Surrogate-model predictions

1. Ti2N(111) [P42/mnm] covered by Ni2Ge(101) [Pnma]: estimated r2SCAN+rVV10 work of separation W_sep 3.71 J m⁻²
2. CaAgP(10-10) [P-62m] covered by PtSi(101) [Pnma]: estimated r2SCAN+rVV10 (remark: this method failed a lab check: work of separation) work of separation W_sep 2.11 J m⁻²
3. CdSiAs2(110) [I-42d] covered by V3B2(201) [P4/mbm]: estimated r2SCAN+rVV10 (remark: this method failed a lab check: work of separation) work of separation W_sep 2.26 J m⁻²
4. Ti(0001) [P63/mmc] covered by Ni3C(01-12) [R-3c]: estimated r2SCAN+rVV10 work of separation W_sep 5.25 J m⁻²
5. InAs(100) [F-43m] covered by LiF(100) [Fm-3m]: estimated r2SCAN+rVV10 work of separation W_sep 0.29 J m⁻²
6. NbB2(0001) [P6/mmm] covered by CuAl2(110) [I4/mcm]: estimated r2SCAN+rVV10 work of separation W_sep 4.09 J m⁻²
7. Al(001) on top of W5Si3(101) (W5Si3 type): estimated r2SCAN+rVV10 (remark: this method has passed no lab check, and failed one on pairs that react) work of separation W_sep 3.24 J m⁻²
8. NaI(100) [Fm-3m] covered by AlN(10-10) [P63mc]: estimated r2SCAN+rVV10 work of separation W_sep 0.45 J m⁻²
9. Pm-3m TiIr3(111) on P4/nmm PaAs2(001): estimated r2SCAN+rVV10 work of separation W_sep 3.29 J m⁻²
10. KH(100) [Fm-3m] covered by Fe(100) [Im-3m]: estimated r2SCAN+rVV10 (remark: this method failed a lab check: work of separation) work of separation W_sep 0.66 J m⁻²
11. Be(0001) on top of BiOCl(001) (matlockite type): estimated r2SCAN+rVV10 (remark: this method failed a lab check: a work of adhesion's change between two substrates) work of separation W_sep 0.21 J m⁻²
12. K2PdCl4(100) [P4/mmm] covered by Ru(0001) [P63/mmc]: estimated r2SCAN+rVV10 (remark: this method failed a lab check: work of separation) work of separation W_sep 0.65 J m⁻²